Machine-learning estimates, not calculations

## α-quartz SiO2 (P3221), carbon-yttrium pair (C_O–Y_Si)
ML-predicted HSE results
remark: shallow levels aren't counted
(-1/-2) defect level below the bottom of the conduction band: 1.95 eV

## tetragonal SnO, hafnium-chromium pair (Hf_Sn–Cr_i)
ML-HSE results
remark: shallow levels aren't counted
(+3/+2) defect level below the bottom of the conduction band: 0.48 eV

## monoclinic ZrO2 (P21/c), P on Zr's site next to Y on Zr's site
estimated HSE results
remark: shallow levels aren't counted
(+2/+1) defect level below the bottom of the conduction band: 4.98 eV

## tetragonal HfSiO4 (I41/amd), iron-rhenium pair (Fe_Si–Re_Si)
ML-HSE results
remark: shallow levels aren't counted
(+3/+2) defect level below the bottom of the conduction band: 6.55 eV

## cubic Y2O3 (Ia-3), potassium-lanthanum pair (K_Y–La_Y)
ML-estimated HSE results
remark: shallow levels aren't counted
(0/-2) defect level below the bottom of the conduction band: 4.43 eV

## zinc-blende GaP (F-43m), B on Ga's site next to interstitial C
ML-predicted HSE results
remark: shallow levels aren't counted
(+2/+1) defect level below the bottom of the conduction band: 1.95 eV

## monoclinic InGaZnO4 (P2/m), cadmium-manganese pair (Cd_Zn–Mn_i), ordered alloy
ML-estimated HSE results
remark: shallow levels aren't counted
(+4/+3) defect level below the bottom of the conduction band: 2.58 eV

## Si, hydrogen-lithium pair (H_i–Li_i)
ML-estimated HSE results
remark: shallow levels aren't counted
(+2/0) defect level below the bottom of the conduction band: 1.05 eV

## sinoite (Si2N2O), lutetium-sulfur pair (Lu_Si–S_O)
ML-estimated HSE results
remark: shallow levels aren't counted
(+3/+2) defect level below the bottom of the conduction band: 5.92 eV

## ferroelectric orthorhombic HfO2, copper-copper pair (Cu_Hf–Cu_Hf)
surrogate HSE results
remark: shallow levels aren't counted
(-4/-5) defect level below the bottom of the conduction band: 2.58 eV

## AlN, pair made of tellurium replacing nitrogen and an interstitial vanadium atom
ML-predicted HSE results
remark: shallow levels aren't counted
(+1/0) defect level below the bottom of the conduction band: 1.01 eV

## cubic diamond (C), beryllium-beryllium pair (Be_i–Be_i)
ML-HSE results
remark: shallow levels aren't counted
(+1/0) defect level below the bottom of the conduction band: 1.89 eV